# Properties predicted by machine learning for possibly hypothetical materials (not calculations)

With ML-HSE06 with spin–orbit coupling, we obtain for the In0.25Ga0.75As/In0.125Ga0.875As0.6875Sb0.3125 interface, pseudomorphic on AlAs(001) (remark: this method failed a lab check) an Ec(second layer) - Ec(first layer) of 0.21 eV.

Calculations on the Cd0.25Mg0.75S0.3125Se0.6875/GaSb interface, pseudomorphic on GaSb(001) with ML-HSE06 with spin–orbit coupling (remark: this method failed a lab check) yield an Ec(second layer) - Ec(first layer) of -0.02 eV.

Calculations on the ZnS0.125Te0.875/ZnSe interface, pseudomorphic on CdSe0.6875Te0.3125(001) with ML-HSE06 with spin–orbit coupling (remark: this method failed a lab check) yield an Ec(second layer) - Ec(first layer) of -0.65 eV.

Calculations on In0.875Al0.125P/AlAs0.6875P0.3125 on Si0.21875Ge0.78125(110) with ML-HSE06 with spin–orbit coupling (remark: this method failed a lab check) yield an Ec(second layer) - Ec(first layer) of 0.03 eV.

Calculations on In0.1875Al0.125Ga0.6875As/Si0.25Ge0.65625Sn0.09375 on InP(001) with ML-HSE06 with spin–orbit coupling (remark: this method failed a lab check) yield an Ec(second layer) - Ec(first layer) of 0.06 eV.

With ML-HSE06 with spin–orbit coupling, we obtain for the Al0.8125Ga0.1875As0.4375P0.5625/In0.625Al0.375P interface, pseudomorphic on InAs(001) (remark: this method failed a lab check) an Ec(second layer) - Ec(first layer) of 0.30 eV.

Calculations on Si0.0625Ge0.9375/Si0.84375Ge0.15625 on Si(001) with ML-HSE06 with spin–orbit coupling (remark: this method failed a lab check) yield an Ec(second layer) - Ec(first layer) of -0.31 eV.

Calculations on the Al0.6875Ga0.3125Sb/CdSe interface, pseudomorphic on AlAs0.375Sb0.625(001) with ML-HSE06 with spin–orbit coupling (remark: this method failed a lab check) yield an Ec(second layer) - Ec(first layer) of -1.16 eV.